Machine-learning estimates, not calculations

- zinc-blende ZnSe, substitutional N on the Se site immediately neighbouring the Sr-on-Zn substitution: surrogate HSE06 (remark: shallow levels aren't counted) transition level above valence band (0/-1) 0.04 eV
- zinc-blende InP, As at an In site next to a Lu atom occupying an In site: surrogate HSE06 (remark: shallow levels aren't counted) energy of the +1/0 transition above the valence band top 0.84 eV
- sphalerite ZnTe, nearest-neighbor pair of a V_Zn vacancy and O replacing a Te atom: ML-predicted HSE06 (remark: shallow levels aren't counted) ε(-1/-2) referenced to the valence band edge 0.53 eV
- alpha-quartz SiO2, magnesium substituting for silicon next to a Se_O substitution: ML-predicted HSE06 (remark: shallow levels aren't counted) transition level above valence band (+2/+1) 1.87 eV
- InGaZnO4 in P2/m, Si substituting for In beside a Ba atom occupying a Zn site, an ordered alloy: ML-predicted HSE06 (remark: shallow levels aren't counted) +2/+1 thermodynamic level (from VBM) 0.41 eV
- c-BN, nearest-neighbour configuration of one Mn atom in an interstitial position and Se substituting for N: surrogate HSE06 (remark: shallow levels aren't counted) +2/+1 thermodynamic level (from VBM) 3.09 eV
- MgO in Fm-3m, Sn_Mg-F_i complex: ML-estimated HSE06 (remark: shallow levels aren't counted) ε(+2/+1) referenced to the valence band edge 0.14 eV
- rutile TiO2 in P42/mnm, Hf at a Ti site paired with Zn in place of one Ti atom: estimated HSE06 (remark: shallow levels aren't counted) transition level above valence band (0/-2) 0.63 eV
- monoclinic HfO2, Te on O's site next to interstitial H: ML-estimated HSE06 (remark: shallow levels aren't counted) ε(+5/+3) above the valence band maximum 1.05 eV
- tetragonal SrTiO3 in I4/mcm, Al_Ti substitution paired with beryllium at a titanium site: surrogate HSE06 (remark: shallow levels aren't counted) 0/-1 level, VBM-referenced 0.66 eV
- silicon, complex of interstitial copper and interstitial iron: ML-estimated HSE06 (remark: shallow levels aren't counted) ε(+1/0) above the valence band maximum 0.92 eV
- monoclinic zirconium(IV) oxide, defect pair of a Hf substitutional on Zr and vanadium in an interstitial position: estimated HSE06 (remark: shallow levels aren't counted) (+/0) donor level above the valence band 4.03 eV